RbNaTlSb (space group No. 160) by ML-r2SCAN+rVV10 => in-plane electron effective mass m*ab 0.31 m0
CuAgGa2O4 (space group P-6m2) by ML-r2SCAN + SOC => Eg (r2SCAN+SOC) 0.55 eV
Ba4AsPO (space group No. 107) by ML-r²SCAN => maximum ωLO(Γ) 345 cm-1
Zn3Cu8PtI14Cl4 (space group No. 2) by ML-r2SCAN+rVV10 => energy of cohesion 2.73 eV atom⁻¹
BaY2Be13Sn4PdRu (space group No. 87) by ML-r²SCAN => smallest principal plasma frequency 2.15 eV
Mg3Al4O9 (space group No. 35) by ML-r²SCAN => max. coupling kt² 0.53 %
KEu2Br6 (space group No. 162) by ML-r2SCAN+U => total magnon bandwidth W_mag 1.97 meV
Zr2Zn2Al (space group P4/mbm) by ML-r²SCAN => volume-specific absorption cross-section σ_abs/V of a small sphere in H₂O (700–1350 nm) 4.73 μm²/μm³
KLiTcF6 (space group No. 163) by ML-HSE => estimated band gap in the presence of spin-orbit coupling 4.66 eV
Sr12Li6Zn2In2Ir (space group P-4m2) by ML-r²SCAN => largest local spin moment inside an integration sphere 0.25 μ_B
Rh2ZnSi4 (space group Cmmm) by ML-r²SCAN => imaginary part of the dielectric constant due to interband transitions at 0.75 eV 26.5
MgTa3InAg3S11 (space group No. 35) by ML-r²SCAN => interband ε2 averaged over 800–2500 nm 1.0
Pd8SbSe2 (space group C2/m) by ML-r²SCAN => colour parameter L* 78.3
Tl2ZnI4 (space group No. 3) by ML-r2SCAN+rVV10 => volume 38.7 Å3/atom
Nb5GaP2 (space group No. 140) by ML-r²SCAN => solar absorptance of an opaque sample 40.9 %
CsCr3As3 (space group No. 1) by ML-r²SCAN => ρλ product along the best axis 32.3 ×10⁻¹⁶ Ω m²
Cs2NaGe3F12 (space group No. 166) by ML-r2SCAN+U => mh* (ab plane) 4.0 m0
CuOs3 (space group P63/mmc) by ML-r²SCAN => absolute value of the spin polarization at EF 3.2 %
RaAl4O7 (space group No. 182), titanium on the aluminum site, defect formation energy minimized over growth conditions by ML-r2SCAN with HSE06 band edges (remark: further charges may be stable) => E_form at the VBM (q = 0) 1.25 eV
LaWO4F (space group No. 7) by ML-r2SCAN shifted to the HSE06 gap => long-wavelength refractive index 1.95
Rh8Pd3Cu (space group No. 123) by ML-r²SCAN => universal anisotropy 0.44
La3Rh2In2 (space group No. 12) by ML-r²SCAN => ρλ product along the best axis 17.7 ×10⁻¹⁶ Ω m²
C8H4ZnN2O4 (space group No. 2) by ML-r2SCAN+rVV10 => valence band DOS mass 10.6 m0
Mg2MnAs2 (space group No. 36), absolute temperature 300 K by ML-r²SCAN => four-phonon percentage of the total scattering rate of heat-carrying phonons 11.5